At the ML-r2SCAN+rVV10 level, a (0001)-oriented surface of Ti3NiSnTeO12 in P312 shows an ionization potential of 7.62 eV. According to ML-r2SCAN+rVV10, Zn2BeSe3 in Imm2 (remark: without LO-TO splitting) has a highest zone-center phonon frequency of 488 cm⁻¹.